# Machine-learning estimates

When melt-quenched amorphous Si–Zr–O–N (37.2 at.% Si, 3.2 at.% Zr, 17.3 at.% O and 42.3 at.% N) is calculated with ML-r²SCAN+rVV10 (remark: a learned potential made the glass), the mass density (ρ) is 3.15 g/cc.

When melt-quenched amorphous Hf–Al–W–Nb–O (9 at.% Hf, 8.4 at.% Al, 7.8 at.% W, 5.9 at.% Nb and 68.8 at.% O) is calculated with ML-r²SCAN+rVV10 (remark: a learned potential made the glass), the mass density (ρ) is 5.85 g/cc.

We ran ML-r²SCAN+rVV10 on amorphous Sn80Zr13Al7 oxide (remark: a learned potential made the glass) and found that its mass density (ρ) is 6.25 g/cc.

We ran ML-r²SCAN+rVV10 on melt-quenched amorphous InLaSiSe (atomic ratio In:La:Si:Se = 48:25:18:9) (remark: a learned potential made the glass) and found that its mass density (ρ) is 6.17 g/cc.

When amorphous N64P20B16 is calculated with ML-r2SCAN (remark: a learned potential made the glass), the mass density (ρ) is 2.89 g/cc.

When melt-quenched amorphous Al–Ta–Ti–O (30.1 at.% Al, 4.1 at.% Ta, 3.4 at.% Ti and 62.3 at.% O) is calculated with ML-r²SCAN+rVV10 (remark: a learned potential made the glass), the mass density (ρ) is 4.07 g/cc.

When a-CoSiB (atomic ratio Co:Si:B = 66:10:24) is calculated with ML-r2SCAN (remark: a learned potential made the glass), the mass density (ρ) is 7.75 g/cc.

We ran ML-r²SCAN+rVV10 on melt-quenched amorphous Ge–Nb–Si–O (14.4 at.% Ge, 11.9 at.% Nb, 5 at.% Si and 68.7 at.% O) (remark: a learned potential made the glass) and found that its mass density (ρ) is 3.60 g/cc.

We ran ML-r²SCAN+rVV10 on melt-quenched amorphous Al–Mg–Ge–O (25.4 at.% Al, 16.3 at.% Mg, 1.3 at.% Ge and 57 at.% O) (remark: a learned potential made the glass) and found that its mass density (ρ) is 3.11 g/cc.

When melt-quenched amorphous Hf–Sr–O–N (22.9 at.% Hf, 16.6 at.% Sr, 56.9 at.% O and 3.6 at.% N) is calculated with ML-r²SCAN+rVV10 (remark: a learned potential made the glass), the mass density (ρ) is 7.19 g/cc.

When amorphous Ga60W21Al19 oxide is calculated with ML-r²SCAN+rVV10 (remark: a learned potential made the glass), the mass density (ρ) is 5.10 g/cc.

When amorphous Ba45Bi39Hf16 oxide is calculated with ML-r²SCAN+rVV10 (remark: a learned potential made the glass), the mass density (ρ) is 6.91 g/cc.